Crystal  Symmetry  Functional  ω$_{p}$ [eV]
CoRhGe2  P21/m  ML-r²SCAN  2.99